Values estimated by a neural network for materials that may not exist (not simulated directly):

At the ML-r2SCAN+rVV10 with HSE06 band edges level, Fm-3m NdTe(100) on P63/mmc K3Bi(0001) (remark: this method failed a lab check; 4f levels left out) shows an electron barrier of -0.3 eV.

At the ML-r2SCAN+rVV10 with HSE06 band edges level, a film of lead(111) on germanium dioxide (100) (rutile type) shows an electron barrier of -0.3 eV.

According to ML-r2SCAN+rVV10 with HSE06 band edges, the hafnium nitride (100) [Fm-3m]/germanium difluoride (100) [P2₁2₁2₁] interface (remark: this method failed a lab check) has an electron barrier of 1.8 eV.

According to ML-PBE0, Ba3Sc4O9 (space group P-1) has a static dielectric constant of 24.

At the ML-DFT (r2SCAN) level, AgCdInS₃ (space group Cm) (remark: without LO-TO splitting) shows a highest zone-center phonon frequency of 331 cm⁻¹.

At the ML-r2SCAN+rVV10 with HSE06 band edges level, the carbon(110) [Fd-3m]/lanthanum oxyfluoride (101) [P4/nmm] interface shows a valence offset (film less substrate) of 1.3 eV.

According to ML-r2SCAN with HSE06 band edges, the gallium phosphide (110)–Mg₂Cu interface (remark: this method failed a lab check) has an electron barrier of 1.2 eV.

According to ML-r2SCAN with HSE06 band edges, a missing N atom (v_N) in Ca₂Hf₇MnN₁₂ (space group C2) (in the growth that favours it most) (remark: further charges may be stable) has a formation energy with Fermi level in mid gap of 0.7 eV.